Values estimated by a neural network for materials that may not exist

Ir4AgPd3Sr2 (P-4m2) was studied in ML-DFT (r2SCAN), where its bare plasma frequency ω_pl equals 3.35 eV.

Within ML-DFT (r2SCAN), Zr2Ti3Cu2 (R3m) is found to have a bare plasma frequency ω_pl of 1.83 eV.

Within ML-DFT (r2SCAN), Pt8RhV2 (Cm) is found to have a bare plasma frequency ω_pl of 2.96 eV.

TiB3 (Amm2) was studied in ML-DFT (r2SCAN), where its bare plasma frequency ω_pl equals 4.43 eV.

Within ML-DFT (r2SCAN), Ca3Ce2Al29Pd3 (P1) is found to have a bare plasma frequency ω_pl of 2.67 eV.

Within ML-DFT (r2SCAN), In2ZrSc4 (P-1) is found to have a bare plasma frequency ω_pl of 1.74 eV.

Sn2CuCaSb2 (P4/mmm) was studied in ML-r2SCAN+rVV10, where its bare plasma frequency ω_pl equals 5.09 eV.

Ti4W2CSe2S2 (R-3m) was studied in ML-PBEsol, from the Fermi surface, where its average plasma frequency equals 2.71 eV.